Properties predicted by machine learning for materials that may not exist (not first-principles results)

Compound	Symmetry	Functional	Result
La12Hf2PN3O6	No. 12	ML-DFT-r2SCAN	mean interband ε2 from 800 to 2500 nm 29
ZrPd2Bi	Pmmn	ML-DFT-r2SCAN	hydrostatic bulk modulus 117 GPa